These calculated values have been blurred a little, so none is exact.

Checked the approximate r²SCAN binding energy of the complex for $\mathrm{V_{Be}}^{1+}$ + $\mathrm{V_{Be}}^{1+}$ ⇌ ($\mathrm{V_{Be}}$–$\mathrm{V_{Be}}$)$^{2+}$ (energy released on pairing) for a vacancy of Be next to a vacancy of Be in wurtzite BeO (P63mc) (remark: v_Be–v_Be(+2) can rearrange into a lower defect; v_Be–v_Be can rearrange into a lower defect) and got about -0.59 eV.
Applied to a nearest-neighbor $\mathrm{La_{Hf}}$–$\mathrm{V_{O}}$ pair in monoclinic HfO$_2$ (No. 14), approximate r²SCAN gives the binding energy of the complex for $\mathrm{La_{Hf}}^{0}$ + $\mathrm{V_{O}}^{2+}$ ⇌ ($\mathrm{La_{Hf}}$–$\mathrm{V_{O}}$)$^{2+}$ (energy released on pairing) as 0.6 eV.
If you need the binding energy of the complex for $\mathrm{La_{Zr}}^{0}$ + $\mathrm{Sc_{Hf}}^{0}$ ⇌ ($\mathrm{La_{Zr}}$–$\mathrm{Sc_{Hf}}$)$^{0}$ (energy released on pairing) for a nearest-neighbor $\mathrm{La_{Zr}}$–$\mathrm{Sc_{Hf}}$ pair in Hf1 O4 Zr1 (No. 7, ordered mixed crystal), approximate PBE0 gives 0.57 eV.
Applied to a nearest-neighbor $\mathrm{F_{O}}$–$\mathrm{Ga_{Al}}$ pair in theta-Al$_2$O$_3$, approximate r²SCAN gives the binding energy of the complex for $\mathrm{F_{O}}^{1+}$ + $\mathrm{Ga_{Al}}^{0}$ ⇌ ($\mathrm{F_{O}}$–$\mathrm{Ga_{Al}}$)$^{1+}$ (energy released on pairing) as -0.1 eV.
In this work, the binding energy of the complex for Fermi level at the valence band maximum (energy released on pairing) for a nearest-neighbor $\mathrm{As_{Ga}}$–$\mathrm{C_{As}}$ pair in As1 Ga1 at the approximate HSE06 level is about 0.6 eV.
Method: approximate HSE06; property: binding energy of the complex for Fermi level at the host's own trapped hole's level (energy released on pairing); structure: F on O's site next to Y on Hf's site in HfO2 (Pca21) (remark: the host may rearrange around Y_Hf(+1)); value: 0.6 eV.
The approximate PBE0 functional places the binding energy of the complex for $\mathrm{Sr_{Hf}}^{1-}$ + $\mathrm{Cu_{i}}^{2+}$ ⇌ ($\mathrm{Sr_{Hf}}$–$\mathrm{Cu_{i}}$)$^{1+}$ (energy released on pairing) for a nearest-neighbor $\mathrm{Sr_{Hf}}$–$\mathrm{Cu_{i}}$ pair in m-HfO$_2$ at about 1.20 eV.
The short answer is that the approximate HSE06 binding energy of the complex for $\mathrm{Si_{Hf}}^{2-}$ + $\mathrm{Si_{Hf}}^{2-}$ ⇌ ($\mathrm{Si_{Hf}}$–$\mathrm{Si_{Hf}}$)$^{4-}$ (energy released on pairing) for a nearest-neighbor $\mathrm{Si_{Hf}}$–$\mathrm{Si_{Hf}}$ pair in baddeleyite-type HfO$_2$ (remark: some electrons of Si_Hf–Si_Hf(-4) may be the host's own; Si_Hf–Si_Hf(-4) may not be converged; some electrons of Si_Hf(-2) may be the host's own) is about -0.14 eV.
Approximate HSE06 puts the binding energy of the complex for $\mathrm{Si_{Hf}}^{0}$ + $\mathrm{N_{i}}^{3+}$ ⇌ ($\mathrm{Si_{Hf}}$–$\mathrm{N_{i}}$)$^{3+}$ (energy released on pairing) for a nearest-neighbor $\mathrm{Si_{Hf}}$–$\mathrm{N_{i}}$ pair in monoclinic HfO$_2$ (remark: N_i can rearrange into a lower defect) at about 2.1 eV.
With approximate r²SCAN, the binding energy of the complex for $\mathrm{Ca_{Ga}}^{0}$ + $\mathrm{Ti_{Ga}}^{1+}$ ⇌ ($\mathrm{Ca_{Ga}}$–$\mathrm{Ti_{Ga}}$)$^{1+}$ (energy released on pairing) for a nearest-neighbor $\mathrm{Ca_{Ga}}$–$\mathrm{Ti_{Ga}}$ pair in β-Ga$_2$O$_3$ is 0.62 eV.
For reference, the approximate HSE06 binding energy of the complex for Fermi level at the conduction band minimum (energy released on pairing) for a nearest-neighbor $\mathrm{F_{O}}$–$\mathrm{Ga_{Zr}}$ pair in m-ZrO$_2$ is 0.73 eV.
In approximate PBE0, the binding energy of the complex for $\mathrm{C_{N}}^{1-}$ + $\mathrm{V_{N}}^{2-}$ ⇌ ($\mathrm{C_{N}}$–$\mathrm{V_{N}}$)$^{3-}$ (energy released on pairing) associated with a nearest-neighbor $\mathrm{C_{N}}$–$\mathrm{V_{N}}$ pair in beta-Si$_3$N$_4$ is -0.9 eV.
If you need the binding energy of the complex for $\mathrm{N_{O}}^{1+}$ + $\mathrm{V_{O}}^{2+}$ ⇌ ($\mathrm{N_{O}}$–$\mathrm{V_{O}}$)$^{3+}$ (energy released on pairing) for N on O's site next to a vacancy of O in HfZrO4 (Pc, an ordered alloy) (remark: a level of N_O–v_O may be missing), approximate PBE0 gives 0.53 eV.
Going by approximate HSE06, the binding energy of the complex for Fermi level in the middle of the gap (energy released on pairing) for a nearest-neighbor $\mathrm{Pt_{Si}}$–$\mathrm{Zn_{Si}}$ pair in Si should be about 1.44 eV.
The approximate PBE0 data give the binding energy of the complex for $\mathrm{Ti_{Hf}}^{0}$ + $\mathrm{O_{i}}^{2+}$ ⇌ ($\mathrm{Ti_{Hf}}$–$\mathrm{O_{i}}$)$^{2+}$ (energy released on pairing) for a nearest-neighbor $\mathrm{Ti_{Hf}}$–$\mathrm{O_{i}}$ pair in monoclinic HfO$_2$ as about 0.51 eV.
